tetragonal LuVO4(110)/cubic CaS(100) heterojunction | ML-r2SCAN+rVV10 with HSE06 band edges | band offset VBM(film) − VBM(substrate): -3.14 eV
V2LaCs3O8 (P-3m1), (10-12) facet, from the bulk band edges | ML-HSE06 | ionization potential: 6.77 eV
Re(0001) bonded to WO3(−101) (monoclinic tungsten trioxide structure) | ML-r2SCAN+rVV10 with HSE06 band edges | n-type Schottky barrier height: 0.04 eV
AlInAg2Te4 (I-4), (110) facet | ML-RPBE | E_ads(H) from RPBE: 0.35 eV
monolayer MoSi2N4 on Sn(101) | ML-r2SCAN+rVV10 | unrelaxed interfacial cleavage energy: 0.29 J m⁻²
OsSnCaSe6 (P-31c) | ML-HSE06 | predicted Eg: 0.00 eV
Fm-3m InTe(100) on R-3m Ba3Nb2O8(01-12) | ML-r2SCAN+rVV10 with HSE06 band edges (remark: this method failed a lab check) | n-type Schottky barrier height: 2.51 eV
HgZn7Te8 (F-43m) | ML-r2SCAN+rVV10 | average linear thermal expansion coefficient at 300 K: 8.1 ppm/K